Estimated by a model fitted to DFT

Crystal & Functional & Work of separation [J/m²] \\
\hline
trigonal Ti$_{2}$O(10$\bar{1}$0)/orthorhombic TaNi$_{3}$(010) & surrogate r2SCAN+rVV10 & 5.3 \\
hexagonal Mg(10$\bar{1}$0)/cubic NdMg$_{2}$(100) & surrogate r2SCAN+rVV10 & 1.6 \\